Output of a DFT surrogate for materials that may not exist

Calculations on a Zr2InN(0001) contact on strontium hydride chloride (001) with ML-r2SCAN+rVV10 with HSE06 band edges (remark: this method failed a lab check) yield an n-SBH of 1.08 eV.
With ML-r2SCAN, we obtain for Ho2ZnGe2 in No. 127 a room-temperature resistivity of 41.7 μΩ cm.